{"formula": "RbLiPdBr6", "sg": "P312, trigonal", "xc": "ML-r2SCAN + spin-orbit coupling", "spin-splitting energy ΔE (VB) [meV]": 45.9}
{"formula": "MgAg2Au2Ge", "sg": "Pmc2_1, orthorhombic", "xc": "ML-r²SCAN", "Im ε_inter at ħω = 3 eV": 9}
{"formula": "Zn(OH)2·H2O", "sg": "Cc", "xc": "ML-r²SCAN", "Fröhlich α (electrons)": 2.3}
{"formula": "SrPd3Sn2", "sg": "I-4m2, tetragonal", "xc": "ML-r²SCAN", "LSPR quality factor −ε′/ε″ (λ = 633 nm)": 0.4}